Properties predicted by machine learning for known or invented materials (not calculations).

Ba2CrO4 (P21/m), (102) surface
functional: an ML model of the study of adsorption in HSE06 (starting from r2SCAN's structures)
adsorption energy E_ads of OH calculated with the HSE06 hybrid functional: -0.38 eV

MgNiSn3 (#11)
functional: ML-r²SCAN
estimated bandgap: 0.00 eV

Ta2BSb (P63/mmc), B migration by the interstitial mechanism, path: the easiest
functional: ML-r2SCAN on a learned potential's paths
diffusion energy barrier: 1.12 eV

non-crystalline Ta0.48Zr0.47Ti0.05O2.24
functional: ML-r²SCAN
remark: a learned potential made the glass
total dielectric constant (electronic + ionic): 21.2

IrCa5Al6 (#71)
functional: ML-r²SCAN
bulk modulus B: 49.7 GPa

Ge/Al0.8125Ga0.1875As on GaSb(001)
functional: ML-HSE06 with spin–orbit coupling
remark: this method failed a lab check
valence band offset of Ge with respect to Al0.8125Ga0.1875As: 0.90 eV

Zr4Ga2Se (#55), (1 0 1) face
functional: ML-r²SCAN
WF: 3.53 eV

IrIn3Sn (#12), (1 1 1) face
functional: ML-r²SCAN
surface energy γ: 0.64 J/m2